Rough figures, taken from calculations and perturbed at random

| formula | space group | system | functional | remark | result |
|---|---|---|---|---|---|
| monoclinic HfO2 | P21/c | oxygen vacancy paired with interstitial hydrogen | approximate HSE06 | the atom fills the vacancy | thermodynamic charge transition level (+1/-1) from the valence band 5.68 eV |
| 4H-SiC | P63mc | P_Si substitutional defect directly beside P on the Si sublattice | approximate HSE06 | - | +1/0 thermodynamic level (from VBM) 3.35 eV |